crystal; symmetry; system; method; remark; result
CaSeO4·2H2O; C2/c, monoclinic; -; ML-r2SCAN and r2SCAN+rVV10; -; static permittivity 6.1
interface of Sr0.5Pb0.5Zr0.5Hf0.5O3 with PbSnO3 (substrate: Sr0.5Pb0.5SnO3(001)); -; -; an ML model of a dielectric-dependent hybrid with spin–orbit coupling; this method failed a lab check; hole barrier from the first layer into the second 0.2 eV
Hf(OH)5·H2O; Cm, monoclinic; -; ML-HSE06; -; predicted band gap 5.9 eV
amorphous rhenium-germanium-antimony-selenium (9 at.% Re, 29 at.% Ge, 15 at.% Sb and 47 at.% Se); -; -; an ML model of a learned potential; -; density 4.9 g/cm³
Ca3P2; P-3m1, trigonal; native P interstitial; ML-HSE06; further charges may be stable; transition level above valence band (+1/0) 0.7 eV
Ir2CaBa6RbO13; C2/m, monoclinic; -; ML-r²SCAN; -; predicted band gap 0.1 eV
NiZn2MgS2O2; P212121, orthorhombic; at T = 300 K; ML-r2SCAN+rVV10; -; isotopically pure lattice thermal conductivity 9 W/(m K)
Mo3CuCaLiNa2O12; Ibca, orthorhombic; -; ML-r²SCAN; -; predicted band gap 1.3 eV